Estimated by a model fitted to DFT

cubic AlSb (100)/orthorhombic PtO2 (110) interface | ML-r2SCAN+rVV10 | work of interfacial separation: 3.36 J/m²
Fm-3m Cs2PtCl6(111) on R-3m RbTbSe2(0001) | ML-r2SCAN+rVV10 | work of interfacial separation: 0.32 J/m²